According to ML-r2SCAN, Fe<sub>4</sub>RhPd (space group #216) has an intrinsic resistivity at 300 K of 10.0 μΩ cm. At the ML-r2SCAN with HSE06 band edges level, the point defect Al<sub>Hf</sub> in Y<sub>4</sub>Hf<sub>3</sub>O<sub>12</sub> (space group #2) (defect formation energy minimized over growth conditions) (remark: further charges may be stable) shows a defect formation energy at mid-gap of 0.97 eV. According to ML-HSE06 + spin-orbit coupling, the junction between Cd<sub>0.5625</sub>Hg<sub>0.4375</sub>S and MgSe<sub>0.6875</sub>S<sub>0.3125</sub>, (001) orientation, at the in-plane lattice constant of InP (remark: this method failed a lab check) has a conduction band discontinuity ΔE<sub>c</sub> (positive if higher in the second layer) of 1.72 eV. According to ML-r2SCAN, HgBiMnO<sub>5</sub> (space group #2) has an optical dielectric constant of 5.41. At the ML-r2SCAN+rVV10 level, PdZr<sub>3</sub>S<sub>6</sub> (space group #148) shows a G-modulus of 28.3 GPa. According to an ML model of the study of adsorption in HSE06+D4 (starting from r2SCAN's structures), the (10-11) surface of BaGa2O4 (space group P-31m) has an adsorption energy ΔE_F calculated with HSE06+D4 of 0.33 eV. According to ML-r2SCAN+rVV10, Ag₂MnAlSe₄ (space group R3m) has a G-modulus of 9.9 GPa. According to ML-r2SCAN with HSE06 band edges, the point defect N<sub>O</sub> in BeAl<sub>2</sub>O<sub>4</sub> (beryllium aluminum oxide) (space group #164) (defect formation energy minimized over growth conditions) (remark: further charges may be stable) has a defect formation energy at mid-gap of 1.32 eV. According to ML-HSE06, the point defect Mg<sub>Cu</sub> in YCuTe<sub>2</sub> (space group #14) (remark: further charges may be stable) has a transition level ε(+1/0) measured from the VBM of 1.11 eV. At the ML-r2SCAN+rVV10 level, a film of tetragonal ZnGa<sub>2</sub>S<sub>4</sub>(100) on fcc Au(100) (remark: this method failed a lab check) shows an interfacial work of separation of 1.09 J/m2. According to ML-HSE06, Ba<sub>8</sub>Bi<sub>15</sub>NbO<sub>48</sub> (space group #149) has a predicted E<sub>gap</sub> of 2.75 eV. At the ML-r2SCAN+rVV10 level, Pnnm Bi2O2S(021) on P63mc AlN(10-10) (remark: this method failed a lab check) shows an interfacial work of separation of 1.48 J/m2. According to ML-PBEsol, the (111) surface of MoBe3 (space group Pm-3m) has a specific surface energy of 2.81 J/m2. At the ML-HSE06 level, Cu<sub>4</sub>Ti<sub>7</sub>S<sub>16</sub> (space group #160) shows a predicted E<sub>gap</sub> of 0.26 eV. At the ML-r2SCAN+rVV10 with HSE06 band edges level, tetragonal ZrO<sub>2</sub>(100) covered by vacancy-ordered double perovskite Cs<sub>2</sub>ZrCl<sub>6</sub>(111) shows a valence band discontinuity ΔE<sub>v</sub> (positive if higher in the film) of -1.36 eV. According to ML-r2SCAN, the crystalline W<sub>3</sub>Au–amorphous ZrO<sub>2</sub> interface (remark: a learned potential made the glass; this method failed a lab check) has an effective work function of the metal on the dielectric of 4.13 eV. At the ML-PBEsol level, Y<sub>3</sub>HfCr<sub>3</sub>Ge<sub>17</sub> (space group #115) shows an intrinsic resistivity at 300 K of 91 μΩ cm. At the ML-r2SCAN+rVV10 with HSE06 band edges level, Ru(0001) on BP(110) (zinc blende structure) shows a Schottky barrier height for electrons of 1.39 eV. At the ML-r2SCAN level, Ge<sub>3</sub>Rh<sub>2</sub>Al<sub>3</sub> (space group #160) shows a predicted E<sub>gap</sub> of 0.00 eV. According to ML-r2SCAN, Mg<sub>3</sub>Zr<sub>2</sub>Ti<sub>4</sub>Mn<sub>2</sub>Al<sub>2</sub>(10-11) (space group #164) has a work function Φ of 3.60 eV. At the ML-r2SCAN+rVV10 level, Ni2CuC2 (space group P-3m1) shows a K<sub>0</sub> of 217 GPa. According to an ML model of the study of a defect (r2SCAN+rVV10, against HSE06's band edges), the point defect H<sub>i</sub> in TlAgZn<sub>14</sub>S<sub>16</sub> (space group #44) (remark: further charges may be stable) has a defect formation enthalpy at mid-gap E<sub>F</sub> under the growth conditions most favourable to the defect of 1.30 eV. According to ML-r2SCAN with HSE06's shift, amorphous Al<sub>2</sub>O<sub>3</sub>-HfO<sub>2</sub>-SiO<sub>2</sub>-ZrO<sub>2</sub> (23.5 mol% HfO<sub>2</sub>, 17.6 mol% SiO<sub>2</sub> and 11.8 mol% ZrO<sub>2</sub>, balance Al<sub>2</sub>O<sub>3</sub>) (remark: a learned potential made the glass; this method failed a lab check) has a predicted optical band gap (Tauc) of 5.76 eV. According to ML-r2SCAN+rVV10, amorphous P<sub>2</sub>O<sub>5</sub>-ZrO<sub>2</sub>-HfO<sub>2</sub> (34 mol% ZrO<sub>2</sub> and 29.9 mol% HfO<sub>2</sub>, balance P<sub>2</sub>O<sub>5</sub>) (remark: a learned potential made the glass) has a formation energy per atom (E<sub>form</sub>) of -3.02 eV atom⁻¹.